At the ML-r2SCAN level, the Te impurity in Ni at T = 700 K shows a free energy of grain boundary segregation of -0.92 eV. According to ML-r2SCAN, Zr in Au at 650 K has a free energy of grain boundary segregation of -0.19 eV. According to ML-r2SCAN, the Te impurity in Cu at T = 750 K has a free energy of grain boundary segregation of -0.92 eV. According to ML-r2SCAN, the Au impurity in Cu at T = 850 K has a free energy of grain boundary segregation of -0.32 eV. At the ML-r2SCAN level, the Na impurity in Au at T = 650 K shows a free energy of grain boundary segregation of -0.23 eV. According to ML-r2SCAN, S in Rh at 550 K has a free energy of grain boundary segregation of -1.58 eV. According to ML-r2SCAN, the Zr impurity in Rh at T = 600 K has a free energy of grain boundary segregation of -0.56 eV. At the ML-r2SCAN level, Hf in Au at 750 K shows a free energy of grain boundary segregation of -0.16 eV.